Compound	Space group	Theory	Vibrational free energy at 600 K [meV atom⁻¹]
Ti4OC3	Pm-3m	ML-r²SCAN	-7
AlBe₃P₄	Pm-3m	ML-r²SCAN	-55
Bi₂ClLaO₄	P4/mmm	ML-r²SCAN	-119
AsPt₂SbTi₂	I-42d	ML-r²SCAN	-148
Ga₂NiO₆Te	R3m	ML-r2SCAN+U	-46
SrScO(BO3)	Ccc2	ML-r²SCAN	-21
Cd₂Nb₂O₇	C2/m	ML-r²SCAN	-77
Ge₂S₃SnTe₃	Pna2₁	ML-r2SCAN+rVV10	-185
BaMnNb₂O₇	P1	ML-r2SCAN+U	-65
Sr4Al6O13	I-43m	ML-r²SCAN	-38
Ba₂BiO₆Y	R-3	ML-r²SCAN	-107
C₈H₈Cl₂CoN₂S₂	C2/c	ML-r2SCAN+rVV10	106
K4Al3Ge3O12	P-43n	ML-r²SCAN	-54
Cu2HfTe3	C2/m	ML-r²SCAN	-207
BiMnO₆Sb	P-31c	ML-r2SCAN+U	-44
gamma′-Fe₃NPt	-	ML-r²SCAN	-119
F₄S	P1	ML-r2SCAN+U+rVV10	-94
CGe₂MgTa	Cmcm	ML-r²SCAN	-107
Ba₅Bi₃	P6₃/mcm	ML-r2SCAN+rVV10	-298
Ba₆O₈Ti	C2	ML-r²SCAN	-135
ScTi3Ga4Co4	Cccm	ML-r²SCAN	-132
PaS₄Tl₄	C2/m	ML-r2SCAN+rVV10	-245
Cu₄Ir₃O₁₆Sc₃Zr	P2₁/c	ML-r²SCAN	-44
CuMgO₆Pt₂	Cmmm	ML-r²SCAN	-27